A machine-learned model estimated all of the following values to approximate the stated functional; they are not calculations or measurements. Some random noise has been added.

According to estimated HSE, the binding energy Eb (positive means attraction) for neutral defects for a Bi-vacancy complex (Bi_Ge–V_Ge) in Ge equals 1.76 eV.
Going by estimated HSE, the E_bind for neutral defects (positive if bound) for the complex formed by an interstitial zirconium atom and bismuth at the silicon position (Zr_i–Bi_Si) in 3C-silicon carbide should be about 0.7 eV.
This section concerns Hf on Si's site next to Y on Ge's site in zinc-blende SiGe (F-43m, an ordered alloy), whose pairing energy for neutral defects (> 0 is attractive) in estimated HSE is 2.57 eV.
The entry for the Re_Ge–Pd_i pair in zinc-blende SiGe (F-43m, alloy in an ordered configuration) records the estimated HSE Eb (isolated defects minus complex) for neutral defects as 1.4 eV.
The estimated r2SCAN+rVV10 value of the work of separation (relaxed separated slabs minus the joined interface, per unit area, with the impurity on its preferred side) for Be(0001) deposited over an amount of nitrogen equivalent to 0.11 ML on YB$_2$(10$\bar{1}$1) (remark: this method has passed no lab check, and failed one on pairs that react) is 2.5 J/m^2.
Estimated HSE predicts the binding energy of the added interstitial for the Na_i defect trapped by a monovacancy with four Sn substituted in its first shell in germanium (remark: all defects neutral) to be about 0.9 eV.
We report the estimated r²SCAN bulk-to-interface segregation energy for the CaGe/SiGe(001) heterointerface hosting the vanadium interstitial (remark: an idealized interface) as -0.7 eV.
For the trap binding energy (last interstitial only, all species neutral, positive if trapped) of the complex formed when an interstitial molybdenum atom joins the vacancy-centred Si4V cluster in diamond-cubic Ge (Fd-3m), estimated HSE yields about 3.93 eV.
